# A fitted model's guesses for materials that may not exist (not calculations)

CuMoO₄ (P4₂/m) was studied in ML-r2SCAN+U, where its bulk modulus equals 54 GPa. Within ML-HSE06+SOC, In0.4375Ga0.5625P0.1875Sb0.8125/In0.4375Al0.5625As0.25Sb0.75 on In0.25Al0.75Sb(001) (remark: this method failed a lab check) is found to have a hole barrier from the first layer into the second of 0.27 eV. Within ML-r²SCAN, CaIn₂ (P6₃/mmc) is found to have a bulk modulus of 45.4 GPa. GaN(101̄0) covered by V₃Pt was studied in ML-r2SCAN with HSE06 band edges (remark: this method failed a lab check), where its electron barrier equals 0.80 eV. Within ML-r²SCAN, the (11-20) surface of FeTiO3 (R-3) is found to have a surface energy of 1.07 J/m². Within ML-r²SCAN, amorphous In82Zn14W4 oxide (remark: a learned potential made the glass) is found to have a static dielectric constant of 16.7. Within ML-r2SCAN+U, SrMn2(AsO4)2·H2O (C2) is found to have a hole mass of 8.1 m_e. Within ML-r2SCAN with HSE06 band edges, substitutional Si on the P site (Si_P) in CdGeAsP (Cc) (Δμ at the growth limit of lowest defect ΔHf) (remark: further charges may be stable) is found to have a formation energy with Fermi level in mid gap of 1.30 eV. A (120) slab of CdMnGa₄S₈ (P4̄) was studied in ML-r2SCAN+rVV10, where its ionization energy equals 6.05 eV. a-Hf₀.₅₈Zr₀.₂₅Si₀.₁₇O₂ was studied in ML-r2SCAN+rVV10 (remark: a learned potential made the glass), where its density equals 7.27 g/cm³. A (11̄1) slab of Rb₄ZnCd₁₃Te₆Se₁₂ (P1) was studied in ML-r2SCAN+rVV10, where its surface energy equals 0.38 J/m². Within ML-HSE06+SOC, In0.75Ga0.25As/In0.3125Ga0.6875As0.1875Sb0.8125 on InAs(001) (remark: this method failed a lab check) is found to have a hole barrier from the first layer into the second of -0.50 eV.